Surrogate-model predictions

ZrSe$_{3}$(001) (P2$_{1}$/m) on BN(110) (F-43m); ML-predicted r2SCAN+rVV10; work of separation: 0.28 J/m²